Estimated by a model fitted to DFT

hexagonal Al5C3N(0001) deposited on orthorhombic FeP2(101) by ML-r²SCAN+rVV10 -> work of separation 1.27 J/m²
F-43m CuBr(110) on P4mm BaTiO3(110) by ML-r²SCAN+rVV10 -> work of separation 0.8 J/m²
P42/mnm IrO2(100) on Im-3m W(100) by ML-r²SCAN+rVV10 -> work of separation 5.45 J/m²
orthorhombic Ta5B6(010) deposited on cubic CdS(110) by ML-r²SCAN+rVV10 (remark: this method failed a lab check: work of separation) -> work of separation 1.68 J/m²
cubic Fe4N(111) deposited on trigonal Mg3Sb2(0001) by ML-r²SCAN+rVV10 (remark: this method failed a lab check: work of separation) -> work of separation 1.92 J/m²
tetragonal Cr5B3(001) deposited on tetragonal Zr3Te(110) by ML-r²SCAN+rVV10 -> work of separation 4.85 J/m²
γ-Ni(100) deposited on cubic V3Si(100) by ML-r²SCAN+rVV10 -> work of separation 5.39 J/m²
hexagonal NbB2(0001) deposited on hexagonal ZnO(10-10) by ML-r²SCAN+rVV10 (remark: this method failed a lab check: work of separation) -> work of separation 3.16 J/m²
tetragonal W2B(101) deposited on orthorhombic YCrO3(001) by ML-r²SCAN+rVV10 (remark: this method failed a lab check: work of separation) -> work of separation 2.95 J/m²
body-centered cubic W(111) deposited on rhombohedral RbLuS2(10-11) by ML-r²SCAN+rVV10 (remark: this method failed a lab check: work of separation) -> work of separation 0.98 J/m²
β-Ta2N(11-2-1) deposited on cubic CoGa(110) by ML-r²SCAN+rVV10 -> work of separation 3.49 J/m²
L12 NbRh3(111) deposited on trigonal GeO2(10-10) by ML-r²SCAN+rVV10 (remark: this method failed a lab check: work of separation) -> work of separation 3.36 J/m²
rhombohedral CaSnF6(11-20) deposited on tetragonal YPO4(110) by ML-r²SCAN+rVV10 -> work of separation 1.06 J/m²
TiAl(101)/Al-terminated Ta2AlC(0001) (211 MAX structure) interface by ML-r²SCAN+rVV10 (remark: this method has passed no lab check, and failed one on pairs that react) -> work of separation 3.3 J/m²
cubic YB6(111) deposited on cubic K2PdCl6(111) by ML-r²SCAN+rVV10 (remark: this method failed a lab check: work of separation) -> work of separation 0.9 J/m²
orthorhombic Pt3Ge2(100) deposited on cubic CoGa(110) by ML-r²SCAN+rVV10 -> work of separation 3 J/m²
tetragonal MoB(001) deposited on rhombohedral TlBiS2(10-11) by ML-r²SCAN+rVV10 (remark: this method failed a lab check: work of separation) -> work of separation 1.09 J/m²
β-Co(110) deposited on orthorhombic Pd3Te2(010) by ML-r²SCAN+rVV10 -> work of separation 2.84 J/m²
D03 LaMg3(110) deposited on delafossite PtCoO2(01-12) by ML-r²SCAN+rVV10 -> work of separation 3.11 J/m²
layered hexagonal MgMoN2(0001) deposited on hexagonal WSe2(0001) by ML-r²SCAN+rVV10 -> work of separation 1.02 J/m²
hexagonal Ti2AlC(0001) deposited on orthorhombic HfGeTe4(010) by ML-r²SCAN+rVV10 (remark: this method failed a lab check: work of separation) -> work of separation 2.72 J/m²
tetragonal BaNb4O6(001) deposited on 2H delafossite AgAlO2(10-10) by ML-r²SCAN+rVV10 (remark: this method failed a lab check: work of separation) -> work of separation 1 J/m²
face-centered cubic Pd(111) deposited on hexagonal K3P(10-10) by ML-r²SCAN+rVV10 (remark: this method failed a lab check: work of separation) -> work of separation 0.87 J/m²
Pm-3m RuAl(111) on P-6m2 MoP(10-11) by ML-r²SCAN+rVV10 -> work of separation 4.25 J/m²